Formula	Space group	Theory	Electron effective mass mn* (density of states) [m₀]
Sc3PO3	C2/m	ML-DFT (r2SCAN)	3.7
Rb2PaAu4C3Se8	Cm	ML-r2SCAN+rVV10	1.99
Rb6Mg6Se4S2O3	P-42_1m	ML-DFT (r2SCAN)	0.32
Cu3Fe4Sb6O24	P1	ML-r2SCAN+U	9.1
Sr7RhF12	P4_2/m	ML-r2SCAN+U	9.1
V3Cu9Te2Se4O6	Cmm2	ML-DFT (r2SCAN)	5.9
GaPbTaO6	P4_2nm	ML-DFT (r2SCAN)	0.43
AgZnInTe3	Cm	ML-r2SCAN+rVV10	0.086
LiZnP	P4/nmm	ML-DFT (r2SCAN)	0.67
Cd2PdNpO6	C2/m	ML-DFT (r2SCAN)	4.1
Ce2Te2S	C2/m	ML-DFT (r2SCAN)	4.3
AgEu4F13	I-4	ML-DFT (r2SCAN)	19.0